| formula | functional | remark | electron barrier from the first layer into the second [eV] |
|---|---|---|---|
| β-Al₀.₅In₀.₂₅Ga₁.₂₅O₃/β-AlIn₀.₂₅Ga₀.₇₅O₃ interface, pseudomorphic on β-Al₀.₅Ga₁.₅O₃(010) | an ML model of a dielectric-dependent hybrid + spin-orbit coupling | this method failed a lab check | 0.41 |
| KTaO₃/K₀.₅Ag₀.₅Ta₀.₂₅Nb₀.₇₅O₃ interface, pseudomorphic on SrTiO₃(001) | an ML model of a dielectric-dependent hybrid + spin-orbit coupling | this method failed a lab check | -0.51 |
| KTa0.5Sb0.5O3/PbSnO3 on K0.5Ag0.5NbO3(001) | an ML model of a dielectric-dependent hybrid + spin-orbit coupling | this method failed a lab check | -1.00 |
| LaAl₀.₂₅Lu₀.₇₅O₃/KNb₀.₅Sb₀.₅O₃ interface, pseudomorphic on Ba₀.₅Pb₀.₅GeO₃(001) | an ML model of a dielectric-dependent hybrid + spin-orbit coupling | this method failed a lab check | -2.31 |
| LaAl₀.₂₅Sc₀.₇₅O₃/BaTiO₃ interface, pseudomorphic on SrTiO₃(001) | an ML model of a dielectric-dependent hybrid + spin-orbit coupling | this method failed a lab check | -2.95 |
| β-Ga2O3/β-Al1.5Ga0.5O3 on β-In0.25Ga1.75O3(010) | an ML model of a dielectric-dependent hybrid + spin-orbit coupling | this method failed a lab check | 1.39 |
| PbTi₀.₂₅Ge₀.₇₅O₃/NaNbO₃ interface, pseudomorphic on NdGaO₃(001) | an ML model of a dielectric-dependent hybrid + spin-orbit coupling | this method failed a lab check | -0.29 |
| β-Al₀.₅In₀.₂₅Ga₁.₂₅O₃/β-Al₁.₂₅Ga₀.₇₅O₃ interface, pseudomorphic on β-Al₂O₃(010) | an ML model of a dielectric-dependent hybrid + spin-orbit coupling | this method failed a lab check | 1.24 |
| β-In0.25Ga1.75O3/β-Al1.25In0.5Ga0.25O3 on β-Ga2O3(−201) | an ML model of a dielectric-dependent hybrid + spin-orbit coupling | this method failed a lab check | 0.67 |
| KNbO₃/Ba₀.₅Ca₀.₅Sn₀.₇₅Ti₀.₂₅O₃ interface, pseudomorphic on Ba₀.₅Pb₀.₅TiO₃(001) | an ML model of a dielectric-dependent hybrid + spin-orbit coupling | this method failed a lab check | 1.74 |
| K₀.₅Ag₀.₅NbO₃/SrHfO₃ interface, pseudomorphic on BaSnO₃(001) | an ML model of a dielectric-dependent hybrid + spin-orbit coupling | this method failed a lab check | 2.94 |
| Sr₀.₅Pb₀.₅TiO₃/LaAl₀.₅Sc₀.₅O₃ interface, pseudomorphic on PrScO₃(001) | an ML model of a dielectric-dependent hybrid + spin-orbit coupling | this method failed a lab check | 2.64 |
| Ca0.5Pb0.5Zr0.5Hf0.5O3/LaGa0.25Y0.75O3 on NdScO3(001) | an ML model of a dielectric-dependent hybrid + spin-orbit coupling | this method failed a lab check | 1.04 |
| β-In₀.₂₅Ga₁.₇₅O₃/β-In₀.₅Ga₁.₅O₃ interface, pseudomorphic on β-Al₁.₂₅Ga₀.₇₅O₃(2̄01) | an ML model of a dielectric-dependent hybrid + spin-orbit coupling | this method failed a lab check | -0.17 |
| SrSn₀.₂₅Ti₀.₇₅O₃/PbHfO₃ interface, pseudomorphic on NdScO₃(001) | an ML model of a dielectric-dependent hybrid + spin-orbit coupling | this method failed a lab check | 0.42 |
| SrZr₀.₂₅Hf₀.₇₅O₃/PbZrO₃ interface, pseudomorphic on BaSn₀.₅Ge₀.₅O₃(001) | an ML model of a dielectric-dependent hybrid + spin-orbit coupling | this method failed a lab check | -1.50 |
| BaHf₀.₇₅Ti₀.₂₅O₃/BaSn₀.₂₅Ti₀.₇₅O₃ interface, pseudomorphic on Ba₀.₅Sr₀.₅ZrO₃(001) | an ML model of a dielectric-dependent hybrid + spin-orbit coupling | this method failed a lab check | -0.83 |
| Ba₀.₅Pb₀.₅Hf₀.₅Ti₀.₅O₃/SrZr₀.₅Hf₀.₅O₃ interface, pseudomorphic on CaZr₀.₇₅Ti₀.₂₅O₃(001) | an ML model of a dielectric-dependent hybrid + spin-orbit coupling | this method failed a lab check | 1.60 |
| β-Al0.25In0.25Ga1.5O3/β-In0.5Ga1.5O3 on β-Al0.25Ga1.75O3(−201) | an ML model of a dielectric-dependent hybrid + spin-orbit coupling | this method failed a lab check | -0.30 |
| Ba0.5Pb0.5Zr0.5Sn0.5O3/La0.5Y0.5Ga0.5Sc0.5O3 on NdScO3(001) | an ML model of a dielectric-dependent hybrid + spin-orbit coupling | this method failed a lab check | 1.90 |
| β-Al₁.₂₅In₀.₂₅Ga₀.₅O₃/β-Al₀.₅Ga₁.₅O₃ interface, pseudomorphic on β-Al₀.₂₅In₀.₂₅Ga₁.₅O₃(010) | an ML model of a dielectric-dependent hybrid + spin-orbit coupling | this method failed a lab check | -0.28 |
| NaSbO3/KTa0.5Sb0.5O3 on SrHf0.25Ti0.75O3(001) | an ML model of a dielectric-dependent hybrid + spin-orbit coupling | this method failed a lab check | 2.32 |
| BiYO₃/AgTa₀.₂₅Nb₀.₇₅O₃ interface, pseudomorphic on SrTiO₃(001) | an ML model of a dielectric-dependent hybrid + spin-orbit coupling | this method failed a lab check | -1.64 |
| β-Sc₂O₃/β-AlIn₀.₅Ga₀.₅O₃ interface, pseudomorphic on β-Ga₂O₃(001) | an ML model of a dielectric-dependent hybrid + spin-orbit coupling | this method failed a lab check | -1.25 |